| formula | space group | functional | remark | highest-frequency Γ mode without LO–TO splitting [cm-1] |
|---|---|---|---|---|
| Li4Zn2GeTe2O12 | I-42m | ML-r2SCAN | without LO-TO splitting | 795 |
| ScGeF₇ | #11 | ML-r2SCAN | without LO-TO splitting | 712 |
| Ga2TiSnO6 | P3m1 | ML-r²SCAN+U | without LO-TO splitting | 781 |
| Na₂SrSiO₄ | #14 | ML-r2SCAN | without LO-TO splitting | 961 |
| Sr₃In₂O₅Se | #123 | ML-r2SCAN | without LO-TO splitting | 704 |
| Se₂ScVO₆ | #14 | ML-r²SCAN+U | without LO-TO splitting | 821 |
| Y₄Si₃ | #220 | ML-r2SCAN | without LO-TO splitting | 293 |
| Hf3TiS8 | P-1 | ML-r2SCAN | without LO-TO splitting | 359 |
| MnWSe₂S₂ | #187 | ML-r²SCAN+rVV10 | without LO-TO splitting | 409 |
| Y₅Tm₁₀Sb₉ | #2 | ML-r2SCAN | without LO-TO splitting | 181 |
| HfTi5Sb2 | P-4m2 | ML-r²SCAN+rVV10 | without LO-TO splitting | 275 |
| ScAgH₂O₂ | #12 | ML-r²SCAN+rVV10 | without LO-TO splitting | 3326 |
| Nb2V2C3 | C2/m | ML-r2SCAN | without LO-TO splitting | 729 |
| Sr2Se3Te | P1 | ML-r²SCAN+rVV10 | without LO-TO splitting | 210 |
| BaCaMnS₃ | #63 | ML-r²SCANh | without LO-TO splitting | 338 |
| BaMoO₄ | #63 | ML-r2SCAN | without LO-TO splitting | 935 |